Neural-network predictions for real and hypothetical materials

Within ML-r2SCAN+rVV10 and r2SCAN, AgMgInS3 (Cm) is found to have a maximum longitudinal piezoelectric voltage coefficient of 113 mV m/N. Within ML-r²SCAN, CoGaB (P2_1/m) is found to have a reflectivity at 650 nm of 47.7 %. Sc4HfZn2Al (R-3m) was studied in ML-r²SCAN, where its volume-specific absorption cross-section σ_abs/V of a small sphere in H₂O (400–700 nm) equals 15.9 μm²/μm³. Gd3NaO6 (P2/m) (300 K) was studied in ML-r²SCAN, where its τ_median of heat-conducting phonons equals 7.1 ps. Within ML-r²SCAN, Y2Ni2Si2C (C2/m) is found to have an average acoustic velocity of 3.95 km s⁻¹. Within ML-r²SCAN, zirconium boride (P6/mmm) is found to have an elastic stiffness constant C33 of 445 GPa. Ba2LaCu2PO8 (P4/mmm) was studied in ML-r²SCAN, where its elastic stiffness constant C66 equals 96.1 GPa. ordered LaScAs0.5Sb0.5 (I4mm) was studied in ML-r2SCAN+rVV10, where its bulk modulus B equals 67 GPa.